Machine-learning estimates, not calculations

Formula  Method  Remark  Work per unit area to separate the interface into two free surfaces [J m⁻²]
CsGeI<sub>3</sub>(11-20) on MgO(100)  estimated r2SCAN+rVV10  -  0.2
Pm-3m VTc(111) on P6/mmm TaB2(0001)  estimated r2SCAN+rVV10  -  4.97
AcH<sub>2</sub>(110) on Ba<sub>2</sub>CaWO<sub>6</sub>(112)  estimated r2SCAN+rVV10  this method failed a lab check: work of separation  1.2
Pm-3m Pd3Sn(100) on I4/mmm WSi2(110)  estimated r2SCAN+rVV10  -  4.08
HgIn(11-20) on CoGa<sub>3</sub>(111)  estimated r2SCAN+rVV10  -  1.54
body-centered cubic W(110) on Cu<sub>3</sub>Al(021)  estimated r2SCAN+rVV10  -  4
trigonal SiO<sub>2</sub>(10-10) on SrMnO<sub>3</sub>(111)  estimated r2SCAN+rVV10  -  3.11
PtP<sub>2</sub>(100) on ZnFe<sub>2</sub>O<sub>4</sub>(100)  estimated r2SCAN+rVV10  -  2.33